Properties predicted by machine learning for materials that may not exist.

With ML-r2SCAN+rVV10, we obtain for a film of trigonal TiTe2(0001) on tetragonal Fe2B(101) (remark: this method failed a lab check) a work of separation W_sep of 1.24 J m-2.
With ML-r2SCAN, we obtain for WTa4Si3 (No. 140) an estimated electronic band gap of 0.00 eV.
With ML-r2SCAN, we obtain for a neutral Ti vacancy in TiSi (Cmcm) (Ti-rich) a formation enthalpy of 3.25 eV.
With ML-r2SCAN+rVV10, we obtain for Ba2KSiGeSe6 (No. 10) an enthalpy of formation of -1.37 eV/atom.
With ML-r2SCAN+rVV10, we obtain for the Ir(110)–1L-Bi2Se3 interface an unrelaxed W_sep of 3.36 J m-2.
With ML-r2SCAN, we obtain for Y3BBi (No. 221) a modulus of rigidity (G) of 50 GPa.
Calculations on Au3I2BrF18 (No. 12) with ML-r2SCAN and HSE06 yield a high-frequency dielectric constant ε_∞ of 2.74.
With ML-r2SCAN+rVV10, we obtain for Ta4Zr3Y2S14 (No. 9) an enthalpy of formation of -1.71 eV/atom.
With ML-r2SCAN+rVV10 with HSE06 band edges, we obtain for P42/mnm TaO2(100) on Pm-3m RbAu(110) (remark: this method failed a lab check) an n-type SBH of -0.14 eV.
Calculations on Ama2 Sr2GeSe4(100) on Cm B4C(010) with ML-r2SCAN+rVV10 (remark: this method failed a lab check) yield a work of separation W_sep of 1.70 J m-2.
Calculations on FrInS2O8 (No. 12) with ML-HSE06 yield a high-frequency dielectric constant ε_∞ of 2.45.
Calculations on bilayer Ta2PtS6 with ML-r2SCAN+rVV10 (remark: this method failed a lab check) yield an ideal work of separation of 0.342 J m-2.
With ML-r2SCAN+rVV10, we obtain for Al2MgTe4 (No. 7) a modulus of rigidity (G) of 16.5 GPa.
Calculations on a MoRh3/GaSb(100) stack with ML-r2SCAN yield a specific interface energy γ_i of 0.37 J m-2.
Calculations on Ta6Co4Te2Mo2Ir (No. 8) with ML-r2SCAN yield a Drude plasma energy ħΩ_p of 2.01 eV.
With ML-r2SCAN, we obtain for the (212) surface of MnSiO4 (No. 2) (from the bulk band edges) an IP of 7.92 eV.
With ML-r2SCAN+rVV10, we obtain for NbAl (No. 225) an estimated electronic band gap of 0.00 eV.
Calculations on Ru8ZnSr7F48 (No. 1) with ML-r2SCAN yield a bulk modulus of 33.1 GPa.
With ML-HSE06, we obtain for Cu2Rb3Br9 (No. 194) a high-frequency dielectric constant ε_∞ of 5.72.
With ML-r2SCAN+U and HSE06, we obtain for NiVSbO6 (P42nm) an ε_s of 30.7.
With an ML model of a learned potential, we obtain for amorphous Al57Si37La6 oxynitride with 20% N a volumetric mass density of 3.09 g/cm^3.
With an ML model of a dielectric-dependent hybrid + spin-orbit coupling, we obtain for a SrZrO3/SrSnO3 heterostructure, strained to SrZr0.75Ti0.25O3 (001) (remark: this method failed a lab check) a ΔE_c (SrSnO3 relative to SrZrO3) of -1.85 eV.
With ML-r2SCAN+U on a learned potential's paths, we obtain for migration of the oxygen vacancy in olivine MnMgGeO4 (path: the easiest) an E_m of 0.81 eV.
Calculations on Ru8Pd7Co3Ga7Mg7 (No. 111) with ML-r2SCAN yield a modulus of rigidity (G) of 72 GPa.
Calculations on Si0.9Ti0.1O0.56N0.96 glass with ML-r2SCAN+rVV10 (remark: a learned potential made the glass) yield a tensile modulus of 182 GPa.
Calculations on one vanadium and one silicon atom with their lattice sites swapped in VSi28C3 (No. 217) (charge: 0) with ML-r2SCAN yield a ΔE for site exchange of a nearby atom pair of 2.62 eV.
Calculations on monolayer TiS3 on NbC(100) with ML-r2SCAN+rVV10 yield an unrelaxed W_sep of 0.84 J m-2.
With ML-r2SCAN with HSE06 band edges, we obtain for a NbN/AlN(10-10) stack (remark: this method failed a lab check) an n-type SBH of 2.85 eV.
With an ML model of the study of a defect (r2SCAN, against HSE06's band edges, with one trapped carrier's self-interaction removed), we obtain for a bromine interstitial in SnSrO3 (No. 62) (remark: further charges may be stable) a defect formation energy E_f (E_F at midgap, most favorable chemical potentials) of 6.79 eV.
With ML-r2SCAN+rVV10 with HSE06 band edges, we obtain for the Bi(0001)–1L-MoSe2 interface (remark: this method failed a lab check) an n-type SBH of 0.30 eV.
With ML-r2SCAN with HSE06's shift, we obtain for Ge11Si25Te21Se43 glass (at.%) (remark: a learned potential made the glass; this method failed a lab check) an estimated Tauc optical gap of 1.46 eV.
With ML-r2SCAN, we obtain for the (110) surface of Zr3ScC2 (No. 99) a work function of 3.41 eV.